{"compound": "Ni5SbSe", "space_group": "P4/mmm", "method": "ML-DFT (r2SCAN)", "longitudinal elastic wave velocity (vl) [km s⁻¹]": 5.0}
{"compound": "Ba2Pd2Pt2P3", "space_group": "I-4m2", "method": "ML-DFT (r2SCAN)", "longitudinal elastic wave velocity (vl) [km s⁻¹]": 4.3}
{"compound": "Sr2CuPd", "space_group": "P422", "method": "ML-DFT (r2SCAN)", "longitudinal elastic wave velocity (vl) [km s⁻¹]": 3.4}
{"compound": "TiRuB", "space_group": "Pbam", "method": "ML-DFT (r2SCAN)", "longitudinal elastic wave velocity (vl) [km s⁻¹]": 8.0}
{"compound": "SbSe2", "space_group": "C2/m", "method": "ML-r2SCAN+rVV10", "longitudinal elastic wave velocity (vl) [km s⁻¹]": 2.8}
{"compound": "Y5CuIr6", "space_group": "Immm", "method": "ML-DFT (r2SCAN)", "longitudinal elastic wave velocity (vl) [km s⁻¹]": 4.1}
{"compound": "Ba9Ga4Cu2Pd", "space_group": "P1", "method": "ML-DFT (r2SCAN)", "longitudinal elastic wave velocity (vl) [km s⁻¹]": 2.5}
{"compound": "V4SiC2As", "space_group": "P-6m2", "method": "ML-DFT (r2SCAN)", "longitudinal elastic wave velocity (vl) [km s⁻¹]": 7.9}